Estimates, from a fitted model

For each compound: ML-estimated Debye characteristic temperature [K]; ML-estimated volume per atom [Å³]; ML-estimated shear modulus [GPa]; ML-estimated room-temperature thermal conductivity [W/(m K)]
Os₀.₈₅Co₀.₁₅: 460, 13.58, 240, 63
GdCo6Ge6: 440, 13.83, 90, 14
MgTe₂(PO₅)₂: 410, 12.67, 41, 2.1
CuSi₂: 480, 15.55, 54, 30
Ni₂Te: 260, 15.41, 37, 17
NaBi₂: 120, 31.0, 10, 23
LaPPd: 280, 20.8, 45, 3.5
NdGe₂Pt: 280, 19.95, 46, 14